## GeO6Sr2W (space group #225)
ML-PBEsol+U results
band strength A of the most intense IR absorption: 4831 km/mol